Estimates for ideal, clean interfaces

Task: estimate the ML-predicted r2SCAN+rVV10 result for fcc Ag(100) on a cubic Ir(110) substrate.
Answer: W_sep 3.22 J/m²

Q: What does ML-predicted r2SCAN+rVV10 give for palmierite-type Ba3V2O8(0001) on a trigonal CaI2(0001) substrate?
A: The W_sep is 0.2 J/m².

Q: What does ML-predicted r2SCAN+rVV10 give for TiO2(101) (I4_1/amd) on an orthorhombic Sc2S3(001) substrate?
A: The W_sep is 1.12 J/m².

Task: estimate the ML-predicted r2SCAN+rVV10 result for bcc Ta(110) on a cubic CdTe(111)B substrate (remark: this method failed a lab check: work of separation).
Answer: W_sep 2.26 J/m²

Q: What does ML-predicted r2SCAN+rVV10 give for P6322 Ni3N(11-21) on P42/nmc HfO2(100) (remark: this method failed a lab check: work of separation)?
A: The W_sep is 1.58 J/m².

Task: estimate the ML-predicted r2SCAN+rVV10 result for cubic LuRh2(100) on a monoclinic YTaO4(001) substrate (remark: this method failed a lab check: work of separation).
Answer: W_sep 1.93 J/m²

Q: What does ML-predicted r2SCAN+rVV10 give for hcp Os(0001) on a rhombohedral RbNdO2(0001) substrate (remark: this method failed a lab check: work of separation)?
A: The W_sep is 0.61 J/m².

Task: estimate the ML-predicted r2SCAN+rVV10 result for hexagonal Re(10-11) on an orthorhombic NiGe(001) substrate.
Answer: W_sep 3.8 J/m²